Learned estimates of DFT results for known or invented materials.

We ran ML-DD-RSH-CAM on carbon substituting for selenium in triclinic NaO8PrSe2 [#2] (remark: further charges may be stable; 4f levels left out) and found that its (+1/0) level relative to the valence band maximum is 3.67 eV.